Estimated by a model fitted to DFT

With ML-HSE, we obtain for beryllium at a substitutional site adjacent to beryllium at a substitutional site in diamond (carbon) a binding energy of the complex (isolated defects minus complex) for Be<sub>C</sub>′ + Be<sub>C</sub><sup>×</sup> -> (Be<sub>C</sub>-Be<sub>C</sub>)′ of 3.39 eV.